Working with MnTeRhO₆? Remember its ML-estimated volume per atom is 11.01 Å³/atom. Working with AsClO? Remember its ML-estimated volume per atom is 21.8 Å³/atom. Working with Ag₂ZrSe₂I₁₄? Remember its ML-estimated volume per atom is 37.7 Å³/atom. Working with KSCP? Remember its ML-estimated volume per atom is 23.7 Å³/atom. Working with Tl₂CaSiS₄? Remember its ML-estimated volume per atom is 25.2 Å³/atom. Working with V₅CaNa₃O₁₅? Remember its ML-estimated volume per atom is 14.64 Å³/atom. Working with Ho₃Na₄Ge₃ClO₁₂? Remember its ML-estimated volume per atom is 15.80 Å³/atom. Working with PtZrSr₂? Remember its ML-estimated volume per atom is 34.3 Å³/atom. Working with Y3BiO6? Remember its ML-estimated volume per atom is 13.90 Å³/atom. Working with NiO₂? Remember its ML-estimated volume per atom is 9.21 Å³/atom. Working with Ir₃Fe? Remember its ML-estimated volume per atom is 13.59 Å³/atom. Working with Ag₂YbAs₂? Remember its ML-estimated volume per atom is 20.3 Å³/atom.